Estimates for ideal, clean interfaces

* monoclinic TaAs₂ (201̄) deposited on rhombohedral RbLaO₂ (101̄4): ML-predicted r²SCAN+rVV10 (remark: this method failed a lab check: work of separation) ideal work of separation (W_sep) 0.69 J m-2
* TiSi₂ (001) [Fddd] deposited on β-ThCl₄ (101): ML-predicted r²SCAN+rVV10 (remark: this method failed a lab check: work of separation) ideal work of separation (W_sep) 0.57 J m-2
* hexagonal Nb₂GaC (0001) deposited on MgCu2-type ZrW₂ (111): ML-predicted r²SCAN+rVV10 ideal work of separation (W_sep) 6.27 J m-2
* P6/mmm TaB2(10-11) on Pnnm PtGe2(010): ML-predicted r²SCAN+rVV10 ideal work of separation (W_sep) 1.97 J m-2